{"formula": "Ca2YNa6Zn9", "sg": "P31m", "xc": "ML-r2SCAN", "plasmonic quality −ε1/ε2 at 633 nm": 1.44}
{"formula": "orthorhombic Ca₆Cu₅Sb", "sg": "Immm, #71", "xc": "ML-r2SCAN", "plasmonic quality −ε1/ε2 at 633 nm": 0.43}
{"formula": "rhombohedral MgY₂Au₄In", "sg": "R3̄m, #166", "xc": "ML-r2SCAN", "plasmonic quality −ε1/ε2 at 633 nm": 0.88}
{"formula": "orthorhombic Sc₃GaAu₃", "sg": "Imm2, #44", "xc": "ML-r2SCAN", "plasmonic quality −ε1/ε2 at 633 nm": 0.20}
{"formula": "Ti5Sn2Y2", "sg": "Cmce", "xc": "ML-r2SCAN", "plasmonic quality −ε1/ε2 at 633 nm": 0.03}
{"formula": "Ac2Mg6Pt6Au3", "sg": "P2/m", "xc": "ML-r2SCAN", "plasmonic quality −ε1/ε2 at 633 nm": 0.46}
{"formula": "monoclinic Ag₄Cu₃Au₂", "sg": "C2/m, #12", "xc": "ML-r2SCAN", "plasmonic quality −ε1/ε2 at 633 nm": 3.41}
{"formula": "cubic CaRhAu₄", "sg": "F4̄3m, #216", "xc": "ML-r2SCAN", "plasmonic quality −ε1/ε2 at 633 nm": 0.35}
{"formula": "tetragonal ScCa₂AlC", "sg": "P4/mmm, #123", "xc": "ML-r2SCAN", "plasmonic quality −ε1/ε2 at 633 nm": 0.03}
{"formula": "tetragonal PbGa₄", "sg": "I4/mmm, #139", "xc": "ML-r2SCAN", "plasmonic quality −ε1/ε2 at 633 nm": 0.63}
{"formula": "hexagonal SrCu₂Ga", "sg": "P6₃/mmc, #194", "xc": "ML-r2SCAN", "plasmonic quality −ε1/ε2 at 633 nm": 0.97}
{"formula": "orthorhombic Ti₃V₅Al", "sg": "Imm2, #44", "xc": "ML-r2SCAN", "plasmonic quality −ε1/ε2 at 633 nm": 0.06}
{"formula": "Ca2CuV", "sg": "Amm2", "xc": "ML-r2SCAN", "plasmonic quality −ε1/ε2 at 633 nm": 0.43}
{"formula": "rhombohedral Fe₃RuO₆", "sg": "R3̄, #148", "xc": "ML-r2SCAN", "plasmonic quality −ε1/ε2 at 633 nm": 0.00}
{"formula": "orthorhombic Mg₁₄AuSn", "sg": "Amm2, #38", "xc": "ML-r2SCAN", "plasmonic quality −ε1/ε2 at 633 nm": 2.11}
{"formula": "orthorhombic Ba₃Co₅", "sg": "Cmcm, #63", "xc": "ML-r2SCAN", "plasmonic quality −ε1/ε2 at 633 nm": 0.04}